Predictions of a model fitted to DFT for possibly hypothetical materials.

| Crystal | Space group | System | Theory | Scalar surface stress ½ Tr f (positive if tensile) [N/m] |
|---|---|---|---|---|
| tetragonal TiIn | P4/nmm | (001) surface plane | ML-DFT (r2SCAN) | 1.66 |
| rhombohedral MoO3 (molybdenum(VI) oxide) | R-3c | (10-11) surface plane | ML-DFT (r2SCAN) | -1.07 |
| orthorhombic Ac5Bi2Te8 | I222 | (110) surface plane | ML-DFT (r2SCAN) | 0.46 |
| orthorhombic Ti3NbC2 | Imma | (110) surface plane | ML-DFT (r2SCAN) | 1.51 |
| Li6Ac2Zn3Ge5O19 | Pmmn | (102) surface | ML-DFT (r2SCAN) | 0.09 |
| cubic C15H16O4 | P2_13 | (210) surface plane | ML-DFT (r2SCAN) | 0.05 |
| tetragonal LaTi2Si2 | I4/mmm | (112) surface plane | ML-DFT (r2SCAN) | 1.02 |
| monoclinic Ni2Si2AsP3 | C2 | (100) surface plane | ML-DFT (r2SCAN) | 1.50 |
| cubic Ca2GdNbS6 | Fm-3m | (110) surface plane | ML-DFT (r2SCAN) | 0.49 |
| La3Ni4Mg4 | Immm | (107) surface | ML-DFT (r2SCAN) | 0.73 |
| tetragonal CoIr3 | I4/mmm | (100) surface plane | ML-DFT (r2SCAN) | 3.22 |
| TaFeNi2 | P4/mmm | (103) surface | ML-DFT (r2SCAN) | 2.54 |
| monoclinic Y6Bi2AsTe3 | C2/m | (100) surface plane | ML-r²SCAN+rVV10 | 1.13 |
| CsCo2P2 | I4/mmm | (101) surface | ML-DFT (r2SCAN) | 0.20 |
| hexagonal CoSe (cobalt(II) selenide) | P6_3/mmc | (10-10) surface plane | ML-DFT (r2SCAN) | 1.43 |
| monoclinic Hf5N2 | C2/c | (001) surface plane | ML-DFT (r2SCAN) | 1.61 |
| rhombohedral Ca3Nb2O8 | R-3m | (01-12) surface plane | ML-DFT (r2SCAN) | 0.91 |
| tetragonal Ga2TeS2 | I4_1md | (110) surface plane | ML-r²SCAN+rVV10 | -0.13 |
| trigonal Ba3LaH9 | P3m1 | (01-12) surface plane | ML-DFT (r2SCAN) | 0.18 |
| tetragonal TiCoRh3 | I4mm | (100) surface plane | ML-DFT (r2SCAN) | 2.12 |
| cubic GaIrS | P2_13 | (210) surface plane | ML-DFT (r2SCAN) | 0.70 |
| monoclinic Mn6Ga2O | P2_1/c | (010) surface plane | ML-DFT (r2SCAN) | 0.88 |
| cubic Bi2In2O7 | Fd-3m | (110) surface plane | ML-DFT (r2SCAN) | 0.80 |
| monoclinic SrHfO3 (strontium hafnate) | C2/c | (10-1) surface plane | ML-DFT (r2SCAN) | 0.82 |
| hexagonal Zr5Bi3 | P6_3/mcm | (0001) surface plane | ML-r²SCAN+rVV10 | 1.44 |
| spinel calcium ferrite | - | (100) surface plane | ML-r²SCAN+U | 1.24 |
| orthorhombic RbAgBr2 | Cmcm | (010) surface plane | ML-r²SCAN+rVV10 | 0.02 |
| La3Rh2Ge7 | Cmmm | (010) surface | ML-DFT (r2SCAN) | 0.63 |
| Ti2TaC3 | C2/c | (110) surface | ML-DFT (r2SCAN) | 0.46 |
| YCuAl | P-62c | (10-10) surface | ML-DFT (r2SCAN) | 1.00 |
| Ba4SiN4 | P21/c | (10-1) surface | ML-DFT (r2SCAN) | 0.70 |
| orthorhombic Cs2Te3 | Pnma | (101) surface plane | ML-r²SCAN+rVV10 | 0.12 |